Hf0.77Al0.23O1.59N0.197 glass by ML-r2SCAN with HSE06's shift (remark: a learned potential made the glass; this method failed a lab check) => RI at 633 nm 2.10
36.7ZrO2–36.7TiO2–24.5SiO2–2La2O3 glass (mol%) by ML-r2SCAN with HSE06's shift (remark: a learned potential made the glass; this method failed a lab check) => RI at 633 nm 2.07
Al0.47La0.29Y0.16B0.08O1.186N0.209 glass by ML-r2SCAN with HSE06's shift (remark: a learned potential made the glass; this method failed a lab check) => RI at 633 nm 1.92
amorphous Zr56Ti31La13 oxide by ML-r2SCAN with HSE06's shift (remark: a learned potential made the glass; this method failed a lab check) => RI at 633 nm 2.22
Ga80Hf9H11 glass (2.339 g/cm3) by ML-r2SCAN with HSE06's shift (remark: a learned potential made the glass; this method failed a lab check) => RI at 633 nm 3.2
Ba0.56Si0.44O0.576N0.576 glass by ML-r2SCAN with HSE06's shift (remark: a learned potential made the glass; this method failed a lab check) => RI at 633 nm 2.00
Hf0.53Si0.47O1.31N0.46 glass by ML-r2SCAN with HSE06's shift (remark: a learned potential made the glass; this method failed a lab check) => RI at 633 nm 1.99
49.6ZnO–24.8Ga2O3–15La2O3–10.5In2O3 glass (mol%) by ML-r2SCAN with HSE06's shift (remark: a learned potential made the glass; this method failed a lab check) => RI at 633 nm 2.00
85ZrO2–8HfO2–4BaO–3SiO2 glass (mol%) by ML-r2SCAN with HSE06's shift (remark: a learned potential made the glass; this method failed a lab check) => RI at 633 nm 2.15
amorphous Si95Al5 oxynitride with 31% N by ML-r2SCAN with HSE06's shift (remark: a learned potential made the glass; this method failed a lab check) => RI at 633 nm 1.65
amorphous Ta56Zr23Al21 oxide by ML-r2SCAN with HSE06's shift (remark: a learned potential made the glass; this method failed a lab check) => RI at 633 nm 2.05
60In2O3–33.6SnO2–6.4GeO2 glass (mol%) by ML-r2SCAN with HSE06's shift (remark: a learned potential made the glass; this method failed a lab check) => RI at 633 nm 2.12